Wherever a method is named below, the value is a machine-learned estimate of what it would give, not a calculation or measurement. Some random noise has been added.

For one silver atom in an interstitial position at the interface of alpha-FeSi2 on Si (001) (remark: an idealized interface), the minimum segregation energy (interface minus semiconductor interior, at the most favourable site) at the ML-predicted DFT-r2SCAN level of theory is -2.37 eV.
[ML-predicted DFT-HSE06] The binding energy (positive if they attract) (between neutral defects) for In on Si's site next to W on Ge's site in zinc-blende SiGe (F-43m, an ordered alloy) is 0.4 eV.
Method: ML-predicted DFT-HSE06; property: complex binding energy (energy cost of separating the pair) for neutral pair from neutral constituents; structure: Fe on Ge's site next to interstitial Ag in diamond-cubic Ge (Fd-3m); value: 1.6 eV.
Estimated work of separation (relaxed separated slabs minus the joined interface, per unit area, with the impurity on its preferred side) for the Ta (110)/tetragonal zirconia-type ZrO2 (101) junction incorporating carbon at a dose of 7.3e14 cm^-2 (remark: this method failed a lab check: a work of adhesion's change between two substrates) (ML-predicted r²SCAN+rVV10): 0.7 J m-2.
